Machine-learning estimates (not calculations).

With ML-r2SCAN, we obtain for orthorhombic yttrium tantalum niobium oxide YTa<sub>2</sub>NbO<sub>6</sub> (No. 40) (remark: without LO-TO splitting) a highest-frequency Γ mode without LO–TO splitting of 712 cm⁻¹.

With ML-r2SCAN, we obtain for a neutral missing O atom (v<sub>O</sub>) in rhombohedral TlSr<sub>2</sub>IO<sub>6</sub> (No. 146) (O-rich) a defect formation energy of 1.78 eV.

Calculations on tetragonal calcium silver bismuth oxide Ca<sub>4</sub>AgBiO (No. 107) with ML-r2SCAN+rVV10 yield an estimated bandgap energy of 0.00 eV.

Calculations on monoclinic InAgHF<sub>5</sub> (No. 5) with ML-r2SCAN yield a bulk elastic modulus of 41.9 GPa.

Calculations on rhombohedral Ca<sub>6</sub>Al<sub>12</sub>Ge<sub>3</sub>Ru<sub>6</sub>Au<sub>2</sub> (No. 166) with ML-r2SCAN yield a bulk elastic modulus of 97 GPa.

Calculations on the (12-32) surface of SrRh2Se4 (R-3m) (from the bulk band edges) with ML-HSE06 yield a VBM depth below vacuum of 4.96 eV.

Calculations on In(101) on YF3(111) (β-YF3 structure) with ML-r2SCAN+rVV10 with HSE06 band edges yield a φ<sub>Bn</sub> of 3.81 eV.

With ML-r2SCAN+rVV10 with HSE06 band edges, we obtain for P-3m1 TiS2(0001) on Ibam Ba2ZnBi2(011) a valence band offset (TiS<sub>2</sub> relative to Ba<sub>2</sub>ZnBi<sub>2</sub>) of -0.57 eV.

Calculations on tetragonal barium yttrium zinc telluride BaY<sub>2</sub>ZnTe<sub>5</sub> (No. 140) (at 300 K) with ML-r2SCAN yield an isotopically pure lattice thermal conductivity of 0.66 W m-1 K-1.

Calculations on Al2Mo3N6 (P63/mcm) with ML-r2SCAN yield an effective mass of electrons of 0.70 mₑ.

With ML-r2SCAN, we obtain for a neutral missing S atom (v<sub>S</sub>) in tetragonal beryllium gallium sulfide BeGa<sub>2</sub>S<sub>4</sub> (No. 82) (S-rich) a defect formation energy of 2.98 eV.

With ML-r2SCAN with HSE06 band edges, we obtain for a Nb dopant on a Ti site (Nb<sub>Ti</sub>) in monoclinic Ba<sub>2</sub>Ti<sub>4</sub>O<sub>9</sub>F<sub>2</sub> (No. 12) (in the growth that favours it most) (remark: further charges may be stable) a midgap formation energy of -0.84 eV.

Calculations on the (101) face of tetragonal Li-Ag-Pt compound Li<sub>2</sub>AgPt<sub>2</sub> (No. 141) with ML-r2SCAN yield an E<sub>vac</sub> − E<sub>F</sub> of 3.66 eV.

With ML-r2SCAN+rVV10 with HSE06 band edges, we obtain for the interface between Pt<sub>3</sub>Sn(111) and NaTaO<sub>3</sub>(001) (orthorhombic perovskite structure) a φ<sub>Bn</sub> of 0.65 eV.

With ML-HSE06, we obtain for the (111) surface of Hg4TeS3 (P2) (from the bulk band edges) a VBM depth below vacuum of 5.86 eV.

Calculations on monoclinic AlGaAsPO<sub>8</sub> (No. 4) with ML-HSE06 yield an estimated bandgap energy of 5.95 eV.

With an ML model of the study of adsorption in HSE06+D4 (starting from r2SCAN's structures), we obtain for the (01-18) surface of Nb3Cu8Mo3Pt2 (R-3m) a HSE06-D4 adsorption energy of CH<sub>3</sub> of -0.25 eV.

Calculations on monoclinic NbSb<sub>2</sub> (niobium diantimonide) (No. 12) with ML-r2SCAN+rVV10 yield a modulus of rigidity of 75 GPa.

With ML-r2SCAN, we obtain for the (201) face of cubic lanthanum iridium silicide LaIrSi (No. 198) an E<sub>vac</sub> − E<sub>F</sub> of 3.61 eV.

With ML-r2SCAN, we obtain for the (10-10) face of trigonal Sr<sub>3</sub>Al<sub>3</sub>TaTi<sub>2</sub>O<sub>14</sub> (No. 150) (from the bulk band edges) a VBM depth below vacuum of 7.07 eV.

Calculations on the HfTe<sub>2</sub>/monolayer GeS contact with ML-r2SCAN+rVV10 yield an unrelaxed interfacial cleavage energy of 0.27 J m⁻².

With ML-r2SCAN+rVV10, we obtain for P4<sub>2</sub>/mnm CoF<sub>2</sub>(100)/Immm RbO(001) (remark: this method failed a lab check) a work of separation of 0.45 J m⁻².

With ML-r2SCAN, we obtain for NaSrTa8NbVO16 (Pmm2) a ΔE<sub>f</sub> of -2.69 eV/atom.

Calculations on the NbS<sub>2</sub>/monolayer BiOBr contact with ML-r2SCAN+rVV10 with HSE06 band edges (remark: this method failed a lab check) yield a φ<sub>Bn</sub> of 1.37 eV.